Output of a DFT surrogate for known or invented materials (not calculations)

We ran ML-r²SCAN+rVV10 on a neutral vacant sulfur site in Li<sub>2</sub>B<sub>2</sub>S<sub>5</sub> [Cmcm] (S-rich growth conditions) and found that its E<sub>form</sub> is 1.27 eV. When Na<sub>3</sub>OCl (100) on an AgAlO<sub>2</sub> (10-10) substrate, fit 2 is calculated with ML-r²SCAN+rVV10 with HSE06 band edges, the VBO (Na<sub>3</sub>OCl − AgAlO<sub>2</sub>) is -0.09 eV. We ran an ML model of a learned potential on amorphous La89Ti11 oxide and found that its density is 5.72 g cm⁻³. We ran ML-r2SCAN on BeAl<sub>4</sub>S<sub>7</sub> [Cc] and found that its m<sub>h</sub> is 2.02 mₑ. We ran ML-r2SCAN on Cs2PdSeS [Imm2] and found that its conduction-band effective mass is 1.08 mₑ. We ran ML-r2SCAN on Cd<sub>5</sub>Si<sub>4</sub>Sn<sub>2</sub>Ge<sub>3</sub>As<sub>6</sub> [Pnma] and found that its G is 30.4 GPa. When Mn<sub>10</sub>AlIn<sub>2</sub>Ag<sub>2</sub>Te<sub>17</sub> [Cmmm] is calculated with ML-r2SCAN, the K<sub>0</sub> is 46.9 GPa. We ran ML-r2SCAN on Sc<sub>6</sub>Bi<sub>4</sub>Se<sub>15</sub>O<sub>20</sub> [Pm] and found that its total (electronic + ionic) dielectric constant is 20.9.